ML-r2SCAN+rVV10 predicts that K7Ga7Te14W9S17 (Pba2) has an electron DOS mass mde of 2.31 m_0. ML-r2SCAN meta-GGA predicts that Cu2GaAlSe2S2 (C2) has an electron DOS mass mde of 0.178 m_0. ML-r2SCAN meta-GGA gives Gd3CoAsS7 (P6_3) an electron DOS mass mde of 5.2 m_0. ML-r2SCAN meta-GGA predicts that Ba2PdS3 (P6_3/mmc) has an electron DOS mass mde of 2.8 m_0. ML-r2SCAN+rVV10 predicts that ZnAs4(NH3)6S7 (P-1) has an electron DOS mass mde of 2.24 m_0. ML-r2SCAN+U+rVV10 predicts that CrBiS2Br6 (P-1) has an electron DOS mass mde of 4.8 m_0. ML-r2SCAN meta-GGA gives K3AcU2O9 (P-3m1) an electron DOS mass mde of 32 m_0. ML-r2SCAN meta-GGA predicts that AgCuF4 (P2_1/c) has an electron DOS mass mde of 5.5 m_0. ML-r2SCAN meta-GGA predicts that CaMgSn2O6 (R3) has an electron DOS mass mde of 0.34 m_0. ML-r2SCAN+rVV10 gives Sr2MgSnS5 (Cmc21) an electron DOS mass mde of 0.33 m_0. ML-r2SCAN meta-GGA predicts that La4VSeO10F (Fdd2) has an electron DOS mass mde of 11.5 m_0. ML-r2SCAN meta-GGA gives Y5O4(TeO3)2Br3 (C2/m) an electron DOS mass mde of 2.41 m_0.